Note: every value here is a machine-learned estimate of the named method's result; none was calculated or measured. Some random noise has been added.

As for α-Ge containing an extra Cr atom between lattice sites attached to a vacancy whose nearest neighbours include two C, the interstitial binding energy (relative to the existing neutral cluster and a distant neutral interstitial, positive if bound) with estimated HSE06 hybrid DFT comes out at about 4.55 eV.
Modelling a nearest-neighbor In<sub>Ge</sub>–Cd<sub>Ge</sub> pair in zinc-blende Si<sub>0.5</sub>Ge<sub>0.5</sub> (compositionally ordered alloy) with estimated HSE06 hybrid DFT, one finds that the pair binding energy (energy released on pairing) for neutral defects is about 0.7 eV.
Result for copper on the germanium site complexed with an interstitial oxygen atom in zinc-blende GeSi (F-43m, ordered alloy phase), estimated HSE06 hybrid DFT level, binding energy (positive if they attract) (between neutral defects): about 0.7 eV.
System: a nearest-neighbor B_i–O_i pair in zinc-blende Si0.5Ge0.5 (ordered alloy structure); functional: estimated HSE06 hybrid DFT; binding energy (positive if they attract) (between neutral defects): 1.75 eV.
In the case of a vacancy whose nearest neighbours include four S in Si after capturing an extra Ti atom between lattice sites, the capture energy (drop in energy on adding one neutral interstitial to the neutral cluster) from estimated HSE06 hybrid DFT is 0.8 eV.
The estimated HSE06 hybrid DFT functional places the incremental binding energy (separate cluster and interstitial minus the combined complex, all neutral) for an extra Mn atom between lattice sites added to the vacancy-centred Bi4V cluster in Ge (germanium) at 0.6 eV.
According to estimated HSE06 hybrid DFT, the complex binding energy (positive if bound) for neutral pair from neutral constituents for the (Fe_Si–Sr_Si) defect complex in diamond cubic Si (No. 227) equals 2.20 eV.
The pair binding energy (neutral pair from neutral constituents, isolated defects minus complex) that estimated HSE06 hybrid DFT assigns to In on Si's site next to Ru on Ge's site in zinc-blende SiGe (F-43m, an ordered alloy) is -0.1 eV.
The trapping energy (energy released when the neutral cluster binds one more neutral interstitial) for one Al atom in an interstitial position attached to a vacancy whose nearest neighbours include two Zn in diamond cubic Si (Fd-3m), according to estimated HSE06 hybrid DFT, is 3.8 eV.
At the estimated HSE06 hybrid DFT level, the complex binding energy (neutral defects, positive means attraction) for the Hf(Si)–Cu(i) pair in zincblende Si0.5Ge0.5 (F-43m, long-range-ordered alloy) is 2.2 eV.
Estimated HSE06 hybrid DFT puts the trapping energy (energy released when the neutral cluster binds one more neutral interstitial) for the complex formed when the Ni interstitial joins a cluster of three B substituted next to a vacancy in Si at 2.6 eV.
If you need the incremental binding energy (separate cluster and interstitial minus the combined complex, all neutral) for Cr at an interstitial site added to the Zn4V cluster in diamond cubic Si (Fd-3m), estimated HSE06 hybrid DFT gives 1.88 eV.
Next is interstitial Nb next to interstitial Pt in zinc-blende SiGe (F-43m, an ordered alloy), where estimated HSE06 hybrid DFT puts the binding energy (neutral pair from neutral constituents, positive means attraction) at 0.8 eV.
For interstitial Ag next to interstitial Co in zinc-blende SiGe (F-43m, an ordered alloy), we find the estimated HSE06 hybrid DFT pair binding energy (> 0 is attractive) for neutral defects to be about 0.4 eV.
Using estimated HSE06 hybrid DFT, we find that the interstitial detachment energy (cost of moving the added interstitial far from the cluster, all species neutral) for an extra Cl atom between lattice sites attached to a monovacancy with three B substituted in its first shell in diamond-cubic Ge is 4.0 eV.
Going by estimated HSE06 hybrid DFT, the association energy for neutral pair from neutral constituents (> 0 is attractive) for Hf on Ge's site next to Zr on Si's site in zinc-blende SiGe (F-43m, an ordered alloy) should be 2.25 eV.
Estimated HSE06 hybrid DFT | a Pd–O defect pair (Pd_Ge–O_i) in zinc-blende SiGe (F-43m, alloy in an ordered configuration) | binding energy (positive if they attract) (between neutral defects) | 0.3 eV
Estimated HSE06 hybrid DFT pairing energy (neutral pair from neutral constituents, energy cost of separating the pair) for Ag on Ge's site next to Ni on Ge's site in diamond-cubic Ge (Fd-3m): about 0.2 eV.
